Machine-learning estimates for known or invented materials:

With ML-r2SCAN+rVV10, we obtain for Ru(0001) on top of Ta-terminated Ta2B(001) (remark: this method failed a lab check) a work of separation of 5.88 J/m².

Calculations on Sn(100) on top of Ca-terminated CaZrO3(010) with ML-r2SCAN+rVV10 (remark: this method failed a lab check) yield a work of separation of 0.71 J/m².

With ML-r2SCAN+rVV10, we obtain for Ta(110) on top of MoN-terminated MoN(11−20) (remark: this method failed a lab check) a work of separation of 4.83 J/m².

Calculations on Cd(0001) on top of Nb-terminated Nb2AlC(0001) with ML-r2SCAN+rVV10 (remark: this method failed a lab check) yield a work of separation of 2.96 J/m².

Calculations on Ir(111) on top of TiC(110) with ML-r2SCAN+rVV10 (remark: this method failed a lab check) yield a work of separation of 5.30 J/m².

With ML-r2SCAN+rVV10, we obtain for Ce(001) on CaMoO4(112) (scheelite structure) (remark: this method failed a lab check) a work of separation of 2.08 J/m².

Calculations on Li(110) on Ti-ended CaTiO3(010) (orthorhombic perovskite structure) with ML-r2SCAN+rVV10 (remark: this method failed a lab check) yield a work of separation of 1.80 J/m².

Calculations on Zn(0001) on top of LiCl(110) with ML-r2SCAN+rVV10 (remark: this method failed a lab check) yield a work of separation of 0.35 J/m².

Calculations on Zn(0001) on top of LaPO4(001) with ML-r2SCAN+rVV10 (remark: this method failed a lab check) yield a work of separation of 0.48 J/m².

Calculations on Li(110) on top of N-terminated tungsten carbide-type TaN(10−12) with ML-r2SCAN+rVV10 (remark: this method failed a lab check) yield a work of separation of 2.39 J/m².

Calculations on Na(110) on top of Pd2Si(10−11) with ML-r2SCAN+rVV10 (remark: this method failed a lab check) yield a work of separation of 1.50 J/m².

With ML-r2SCAN+rVV10, we obtain for Sc(0001) on CaF2(111) (fluorite structure) (remark: this method failed a lab check) a work of separation of 0.74 J/m².

With ML-r2SCAN+rVV10, we obtain for Sb(0001) on top of Ni2B(112) (remark: this method failed a lab check) a work of separation of 1.83 J/m².

With ML-r2SCAN+rVV10, we obtain for Rh(001) on top of La2SiO5(−101) (remark: this method failed a lab check) a work of separation of 1.38 J/m².

Calculations on Al3Sc(111) on MoN-ended MoN(11−20) (δ-MoN structure) with ML-r2SCAN+rVV10 (remark: this method failed a lab check) yield a work of separation of 3.17 J/m².

Calculations on Rh(001) on SrVO3(110) (cubic perovskite structure) with ML-r2SCAN+rVV10 (remark: this method failed a lab check) yield a work of separation of 1.75 J/m².

With ML-r2SCAN+rVV10, we obtain for Ru(0001) on Mo-ended MoB2(0001) (rhombohedral MoB2 structure) (remark: this method failed a lab check) a work of separation of 5.71 J/m².

With ML-r2SCAN+rVV10, we obtain for Os(0001) on top of TeO2(101) (remark: this method failed a lab check) a work of separation of 1.41 J/m².

Calculations on Ni(001) on top of OsB2(110) with ML-r2SCAN+rVV10 (remark: this method failed a lab check) yield a work of separation of 4.57 J/m².

Calculations on Ca(111) on top of TaN-terminated ε-TaN-type TaN(0001) with ML-r2SCAN+rVV10 (remark: this method failed a lab check) yield a work of separation of 3.02 J/m².

Calculations on Ir(111) on MoN(10−10) (δ-MoN structure) with ML-r2SCAN+rVV10 (remark: this method failed a lab check) yield a work of separation of 3.26 J/m².

Calculations on Al(111) on top of RhSi(110) with ML-r2SCAN+rVV10 (remark: this method failed a lab check) yield a work of separation of 2.29 J/m².

With ML-r2SCAN+rVV10, we obtain for Ce(001) on top of SrMoO4(001) (remark: this method failed a lab check) a work of separation of 1.71 J/m².

Calculations on Ce(001) on HfO2(111) (baddeleyite structure) with ML-r2SCAN+rVV10 (remark: this method failed a lab check) yield a work of separation of 1.68 J/m².

Calculations on Mo(110) on top of OsB2(110) with ML-r2SCAN+rVV10 (remark: this method failed a lab check) yield a work of separation of 5.01 J/m².

Calculations on CuPd(110) on top of zinc blende-type SiC(110) with ML-r2SCAN+rVV10 (remark: this method failed a lab check) yield a work of separation of 3.21 J/m².

Calculations on Y(0001) on Co-ended CoSi(111) (FeSi structure) with ML-r2SCAN+rVV10 (remark: this method failed a lab check) yield a work of separation of 3.76 J/m².

Calculations on Hf(0001) on BaO(001) (rock salt structure) with ML-r2SCAN+rVV10 (remark: this method failed a lab check) yield a work of separation of 1.40 J/m².

Calculations on Sr(001) on top of KCl(001) with ML-r2SCAN+rVV10 (remark: this method failed a lab check) yield a work of separation of 0.19 J/m².

Calculations on Pt(001) on top of MgTiO3(0001) with ML-r2SCAN+rVV10 (remark: this method failed a lab check) yield a work of separation of 0.99 J/m².

Calculations on Tl(0001) on top of PdSi(111) with ML-r2SCAN+rVV10 (remark: this method failed a lab check) yield a work of separation of 1.42 J/m².

With ML-r2SCAN+rVV10, we obtain for Ni(001) on top of TiB(210) (remark: this method failed a lab check) a work of separation of 4.81 J/m².